Machine-learning estimates for known or invented materials (not first-principles results):

When Si₉₅C₅ glass (mass density 1.958 g cm⁻³) is calculated with ML-r²SCAN+rVV10 (remark: a learned potential made the glass), the formation energy is 0.36 eV/atom.
When Nb₄₄As₂₂Se₃₄ glass is calculated with ML-r²SCAN+rVV10 (remark: a learned potential made the glass), the formation energy is -0.58 eV/atom.
We ran ML-r2SCAN meta-GGA on non-crystalline Co₂₉Ni₃₄Nb₂₃W₁₄ (remark: a learned potential made the glass) and found that its formation energy is 0.07 eV/atom.
When amorphous Al47La34Cu19 oxide is calculated with ML-r²SCAN+rVV10 (remark: a learned potential made the glass), the formation energy is -3.15 eV/atom.
We ran ML-r²SCAN+rVV10 on amorphous Ag71Zn29 oxide (remark: a learned potential made the glass) and found that its formation energy is -0.71 eV/atom.
When 79.6P₂O₅-14.8SnO₂-5.6Al₂O₃ glass (mol%) is calculated with ML-r²SCAN+rVV10 (remark: a learned potential made the glass), the formation energy is -2.27 eV/atom.
When amorphous Ta67Hf21Nb12 oxide is calculated with ML-r²SCAN+rVV10 (remark: a learned potential made the glass), the formation energy is -3.14 eV/atom.
We ran ML-r²SCAN+rVV10 on Si₅₄C₂₂H₉N₁₅ glass (mass density 2.152 g cm⁻³) (remark: a learned potential made the glass) and found that its formation energy is -0.02 eV/atom.
We ran ML-r²SCAN+rVV10 on amorphous As48Se30Ge22 (remark: a learned potential made the glass) and found that its formation energy is -0.01 eV/atom.
We ran ML-r2SCAN meta-GGA on amorphous Pt38Ni16B24W22 (remark: a learned potential made the glass) and found that its formation energy is -0.10 eV/atom.
We ran ML-r²SCAN+rVV10 on Si₀.₆₉Ca₀.₃₁O₀.₈₆₃N₀.₅₅₂ glass (remark: a learned potential made the glass) and found that its formation energy is -2.35 eV/atom.
We ran ML-r²SCAN+rVV10 on 64.5Sc₂O₃-15La₂O₃-7.5Al₂O₃-13.1SiO₂ glass (mol%) (remark: a learned potential made the glass) and found that its formation energy is -3.68 eV/atom.
When amorphous Hf37Al37Ta26 oxide is calculated with ML-r²SCAN+rVV10 (remark: a learned potential made the glass), the formation energy is -3.35 eV/atom.
When 74SnO₂-10.5In₂O₃-15.5ZnO glass (mol%) is calculated with ML-r²SCAN+rVV10 (remark: a learned potential made the glass), the formation energy is -1.73 eV/atom.
We ran ML-r²SCAN+rVV10 on Sb₅₃Ge₂₀C₁₁S₁₆ glass (remark: a learned potential made the glass) and found that its formation energy is 0.06 eV/atom.
We ran ML-r²SCAN+rVV10 on 49.4HfO₂-17.6Al₂O₃-32.9WO₃ glass (mol%) (remark: a learned potential made the glass) and found that its formation energy is -3.05 eV/atom.